an ML model of the study of adsorption in HSE06+D4 (starting from r2SCAN's structures) predicts that a (001) slab of TiSnSb (titanium tin antimonide) (P4/nmm, tetragonal) has an adsorption energy ΔE_Cl calculated with HSE06+D4 of -0.8 eV.

ML-r2SCAN predicts that a dilute Sb solute in Pt (Fm-3m, cubic) has an enthalpy of solution from the pure element of -0.6 eV.

ML-r2SCAN+rVV10 predicts that K2Sr3As4Au5 (Cm, monoclinic) has a heat of formation of -0.8 eV atom⁻¹.

ML-r2SCAN gives ordered Mg0.6Zn0.4O (P3m1, trigonal) a predicted band gap of 2.1 eV.